| Formula | Symmetry | Method | Remark | Result |
|---|---|---|---|---|
| ScTbRu3 | #36 | ML-DFT (r2SCAN) | 4f moments left out | magnitude of the spin polarisation P at the Fermi energy 2 % |
| Sn3PbS4 | #215 | ML-DFT (r2SCAN) | - | pressure derivative of the band gap -107 meV/GPa |
| Cd3HgSe4 | #216 | ML-DFT (r2SCAN) | - | E 39 GPa |
| Tc2Cl3Br3 | #189 | ML-r²SCAN+rVV10 shifted to the HSE06 gap | - | index of refraction at 589 nm for light polarized perpendicular to the c-axis 2.7 |
| MnTaB2 | Amm2 | ML-DFT (r2SCAN) | - | ε″ (interband, 2 eV) 22 |
| Mn2CuPt5 | #148 | ML-DFT (r2SCAN) | - | energy of formation including the spin-orbit interaction -0.4 eV/atom |
| Sr4Al2O7 | #14 | ML-DFT (r2SCAN) | - | lattice contribution to the static dielectric constant 12 |
| La5RhGe2 | #55 | ML-DFT (r2SCAN) | - | Poisson ratio (ν) 0.31 |
| Fm-3m Pt(100) on Cmcm Pd3Te2(110) | - | ML-r²SCAN+rVV10 | - | contact potential 0.9 eV |
| V4GaC2Si | #187 | ML-DFT (r2SCAN) | - | ω_p,max 4.1 eV |
| La2Zn2SbAsO2 | #99 | ML-DFT (r2SCAN) | - | energy of formation including the spin-orbit interaction -2.0 eV/atom |
| SnZnGe | #189 | ML-DFT (r2SCAN) | - | maximum ρλ over the transport axes 27 ×10⁻¹⁶ Ω m² |